Estimated by a model fitted to DFT

zircon-type HfSiO4(101)/orthorhombic RuSb2(110) | ML-r2SCAN+rVV10 | W_sep: 0.7 J/m2
ZrO2(111) (baddeleyite structure) with a CoAl(110) overlayer | ML-r2SCAN+rVV10 (remark: this method failed a lab check: a work of adhesion's change between two substrates) | W_sep: 1.28 J/m2